Task: estimate the ML-r2SCAN result for TbMnGeH (P4/nmm).
Answer: shear modulus μ 61 GPa

Q: What does ML-r2SCAN give for Sc7Cr6Ge8 (I4/mmm)?
A: The shear modulus μ is 67 GPa.